## hexagonal V₂AlC(0001)/tetragonal Mo₅Si₃(101) junction
ML-r2SCAN+rVV10 results
remark: this method failed a lab check
ideal work of separation: 5.20 J m-2

## La3Se5 [P63/mcm]
ML-r2SCAN+rVV10 results
bare plasma frequency ωpl: 3.13 eV

## AsSeSi [#12], (100) slab
ML-r2SCAN+rVV10 results
γ_surf: 0.15 J m-2

## F₄InTb [#8]
ML-r2SCAN results
remark: 4f levels left out
predicted bandgap energy: 2.58 eV

## melt-quenched amorphous germanium-silicon-tellurium-selenium (6 at.% Ge, 16 at.% Si, 45 at.% Te and 33 at.% Se)
an ML model of a learned potential results
mass density (ρ): 4.35 g/cm³

## melt-quenched amorphous Hf-Y-Ta-O (cation ratio Hf:Y:Ta = 44:30:26)
ML-r2SCAN+rVV10 results
remark: a learned potential made the glass
Young's modulus (Y): 125 GPa

## AgCuAlF6 [P-31c], (0001) surface
ML-r2SCAN results
VBM depth below vacuum: 5.86 eV

## crystalline IrMo on amorphous Al2O3
ML-r2SCAN results
remark: a learned potential made the glass
unrelaxed Wad: 2.37 J m-2